Estimated by a model fitted to DFT

Task: estimate the ML-predicted DFT-HSE06 result for a pair made of substitutional carbon on the arsenic site and substitutional lithium on the gallium site in zincblende GaAs in F-43m, cubic (remark: shallow levels aren't counted).
Answer: (2-/3-) charge transition level above the VBM 0.85 eV

Q: What does ML-predicted DFT-r2SCAN give for diffusion of tungsten-site arsenic via tungsten vacancies in bcc W in Im-3m, cubic?
A: The migration barrier is 2.12 eV.

Q: What does surrogate DFT-HSE06 give for a pair made of a silicon substitutional and lithium in an interstitial position in diamond (C) (remark: shallow levels aren't counted)?
A: The (+/0) charge transition level above the VBM is 4.32 eV.

Task: estimate the ML-DFT-HSE06 result for a pair made of substitutional tantalum on the boron site and copper in an interstitial position in zincblende BN (remark: shallow levels aren't counted).
Answer: (+/0) charge transition level above the VBM 4.25 eV

Task: estimate the estimated DFT-HSE06 result for a pair made of substitutional zirconium on the zinc site and chlorine in an interstitial position in cubic ZnSe.
Answer: pairing energy for neutral defects (energy released on pairing) 1.94 eV

Task: estimate the estimated DFT-HSE06 result for a pair made of substitutional yttrium on the tin site and lithium in an interstitial position in α-SnO in P4/nmm, tetragonal.
Answer: pairing energy for Y_Sn (q = +1) + Li_i (q = +1) + 2 e⁻ -> (Y_Sn–Li_i) (q = 0) (energy released on pairing) -0.26 eV

Task: estimate the surrogate DFT-r2SCAN result for Hf migration by the interstitial mechanism in ZrO2 in P42/nmc (tetragonal, charge +2).
Answer: migration barrier 2.17 eV

Task: estimate the ML-estimated DFT-r2SCAN result for Co_i migration in rhombohedral LaAlO3 in R-3c, rhombohedral (q=+1).
Answer: migration barrier 1.25 eV